# Machine-learning estimates for real and hypothetical materials

| Compound | Symmetry | Functional | Result |
|---|---|---|---|
| Ag10Si3S11 | P-1 | ML-r2SCAN meta-GGA | electronic dielectric permittivity ε_el (r2SCAN meta-GGA) 6.64 |
| Hf2ThTi6O18 | Pbcm | ML-HSE06 hybrid DFT | high-frequency dielectric constant ε_∞ 5.25 |
| WAlBO5 | P31 | ML-HSE06 hybrid DFT | high-frequency dielectric constant ε_∞ 4.22 |
| Ba2In2GaAgTe3Se4 | Cc | ML-r²SCAN and r²SCAN+rVV10 | high-frequency dielectric constant ε_∞ 7.00 |
| CsLiHgTe2 | I-4m2 | ML-r2SCAN meta-GGA | electronic dielectric permittivity ε_el (r2SCAN meta-GGA) 6.68 |
| Tm9Al3TlIn3S24 | P63/mmc | ML-r²SCAN and r²SCAN+rVV10 | high-frequency dielectric constant ε_∞ 6.09 |
| SrY2IrO6 | P21/c | ML-r2SCAN meta-GGA | electronic dielectric permittivity ε_el (r2SCAN meta-GGA) 5.27 |
| Mg15Se8S4O3 | R-3m | ML-r2SCAN meta-GGA | electronic dielectric permittivity ε_el (r2SCAN meta-GGA) 5.22 |
| Fr2Te | P63/mmc | ML-HSE06 hybrid DFT | high-frequency dielectric constant ε_∞ 4.50 |
| MnSb12N4H8Te2Cl2 | P-1 | ML-HSE06 hybrid DFT | high-frequency dielectric constant ε_∞ 9.3 |
| ordered Mg0.5Zn0.5Te | P-4m2 | ML-HSE06 hybrid DFT | high-frequency dielectric constant ε_∞ 6.08 |
| BeZnGe5N8 | P-1 | ML-r2SCAN meta-GGA | high-frequency dielectric constant ε_∞ 5.17 |
| Fr3KRe2N6 | Cmc21 | ML-r2SCAN meta-GGA | electronic dielectric permittivity ε_el (r2SCAN meta-GGA) 4.37 |
| ordered LiGa0.5In0.5O2 | I-4m2 | ML-HSE06, on the structure from r²SCAN+U | high-frequency dielectric constant ε_∞ 3.68 |
| magnesium hexaboride | Pm-3m | ML-r2SCAN meta-GGA | high-frequency dielectric constant ε_∞ 8.2 |
| Ru(HCO2)3 | R-3c | ML-HSE06 hybrid DFT | high-frequency dielectric constant ε_∞ 2.96 |
| Cd2BeO3 | Cmc21 | ML-r2SCAN meta-GGA | electronic dielectric permittivity ε_el (r2SCAN meta-GGA) 4.53 |
| Na3Ca12Al2In11N22 | P4/nmm | ML-r2SCAN meta-GGA | electronic dielectric permittivity ε_el (r2SCAN meta-GGA) 6.35 |
| Ca3NbO5 | C2/m | ML-HSE06 hybrid DFT | high-frequency dielectric constant ε_∞ 4.03 |
| Mg2RuSnO6 | R3 | ML-HSE06 hybrid DFT | high-frequency dielectric constant ε_∞ 4.78 |
| BaGd2B2O7 | Cmcm | ML-r2SCAN meta-GGA | high-frequency dielectric constant ε_∞ 3.58 |
| AgBi5S8 | F-43m | ML-HSE06 hybrid DFT | high-frequency dielectric constant ε_∞ 8.8 |
| Cs2KAlP2 | P1 | ML-r2SCAN meta-GGA | electronic dielectric permittivity ε_el (r2SCAN meta-GGA) 5.46 |
| KClO4 | Pnma | ML-r2SCAN meta-GGA | electronic dielectric permittivity ε_el (r2SCAN meta-GGA) 2.18 |